Estimates for ideal, clean interfaces

## IrO2(101)/GaP(100) junction
estimated r2SCAN+rVV10 results
remark: this method failed a lab check: work of separation
work of separation: 2.2 J/m²

## MoB2(01-12)/Ti2GaC(0001) junction
estimated r2SCAN+rVV10 results
work of separation: 4.25 J/m²

## MoB2(10-14)/LiO(0001) junction
estimated r2SCAN+rVV10 results
remark: this method failed a lab check: work of separation
work of separation: 1.13 J/m²

## LaBO3(011)/PtF4(100) junction
estimated r2SCAN+rVV10 results
work of separation: 1.01 J/m²

## YSb(100)/SrS(100) junction
estimated r2SCAN+rVV10 results
remark: this method failed a lab check: work of separation
work of separation: 1.07 J/m²

## Al(001) on VB(101)
estimated r2SCAN+rVV10 results
remark: this method has passed no lab check, and failed one on pairs that react
work of separation: 3.37 J/m²

## SrNbO3(010)/TiSi2(010) (Cmcm) junction
estimated r2SCAN+rVV10 results
work of separation: 2.63 J/m²

## P42/mnm MnF2(101) on R-3c CaCO3(0001)
estimated r2SCAN+rVV10 results
work of separation: 0.85 J/m²

## Fm-3m SrTe(100) on Pca21 ZrO2(100)
estimated r2SCAN+rVV10 results
work of separation: 0.63 J/m²

## TbAs(100)/K2MgH4(001) junction
estimated r2SCAN+rVV10 results
remark: this method failed a lab check: work of separation
work of separation: 0.6 J/m²

## Nb3Al2C(110)/Ag(111) junction
estimated r2SCAN+rVV10 results
work of separation: 2.58 J/m²

## HfSe3(001)/GdTaO4(001) junction
estimated r2SCAN+rVV10 results
work of separation: 0.3 J/m²

## P-62m TaN(10-10) on I4/mmm Sr2TiO4(001)
estimated r2SCAN+rVV10 results
remark: this method failed a lab check: work of separation
work of separation: 1.95 J/m²

## TbMg(110)/Mg2Si(111) junction
estimated r2SCAN+rVV10 results
remark: this method failed a lab check: work of separation
work of separation: 1.22 J/m²

## RbTbS2(10-11)/RbTmS2(10-11) junction
estimated r2SCAN+rVV10 results
work of separation: 1.02 J/m²

## Ga(010) on MgTiO3(0001)
estimated r2SCAN+rVV10 results
remark: this method failed a lab check: a work of adhesion's change between two substrates
work of separation: 0.69 J/m²

## LaZn5(0001)/HgCdTe2(001) [zincblende (100)] junction
estimated r2SCAN+rVV10 results
remark: this method failed a lab check: work of separation
work of separation: 1.12 J/m²

## Ag3Sn(100)/NaBr(110) junction
estimated r2SCAN+rVV10 results
remark: this method failed a lab check: work of separation
work of separation: 0.39 J/m²

## TiB2(10-12)/NbP(001) junction
estimated r2SCAN+rVV10 results
work of separation: 3.94 J/m²

## Pnma Nb2C(100) on Fm-3m CrN(100)
estimated r2SCAN+rVV10 results
remark: this method failed a lab check: work of separation
work of separation: 2.36 J/m²

## Mo(110) on IrO2(100) (rutile structure)
estimated r2SCAN+rVV10 results
remark: this method has passed no lab check, and failed one on pairs that react
work of separation: 4.62 J/m²

## Pnma Ca3SiO(100) on F-43m SiGe(110)
estimated r2SCAN+rVV10 results
work of separation: 1.68 J/m²

## Ce(111) on Na2O(110)
estimated r2SCAN+rVV10 results
remark: this method failed a lab check: a work of adhesion's change between two substrates
work of separation: 1.58 J/m²

## Ti3Al(10-10)/Pr(0001) junction
estimated r2SCAN+rVV10 results
work of separation: 2.69 J/m²

## BaPd(111)/TiC(100) junction
estimated r2SCAN+rVV10 results
work of separation: 1.47 J/m²

## Pt(100)/V3Si(110) junction
estimated r2SCAN+rVV10 results
work of separation: 6.22 J/m²

## Rh(001) on LaInO3(001)
estimated r2SCAN+rVV10 results
remark: this method failed a lab check: a work of adhesion's change between two substrates
work of separation: 2.15 J/m²

## Ni3P(100)/CoSi2(110) junction
estimated r2SCAN+rVV10 results
work of separation: 3.39 J/m²

## LaRhO3(001)/KBr(110) junction
estimated r2SCAN+rVV10 results
work of separation: 0.66 J/m²

## TaSi2(0001)/Cu3Sn(100) junction
estimated r2SCAN+rVV10 results
work of separation: 2.93 J/m²

## ScSi(001)/HfRu(110) junction
estimated r2SCAN+rVV10 results
work of separation: 3.07 J/m²

## P-62m Pd2Si(11-21) on Pm-3m Pd3Sn(111)
estimated r2SCAN+rVV10 results
work of separation: 2.98 J/m²